Learned estimates of DFT results for materials that may not exist (not calculations).

Q: What does an ML model of a dielectric-dependent hybrid with spin–orbit coupling give for the β-Al1.5In0.25Ga0.25O3/β-(Al0.625Ga0.375)2O3 interface on β-Al0.75In0.25GaO3(001) (remark: this method failed a lab check)?
A: The electron barrier from the first layer into the second is 0.21 eV.

Task: estimate the ML-r2SCAN+rVV10 result for amorphous Ag–Zr–Sb (5 at.% Ag, 3 at.% Zr and 92 at.% Sb) (remark: a learned potential made the glass).
Answer: formation energy 0.11 eV/atom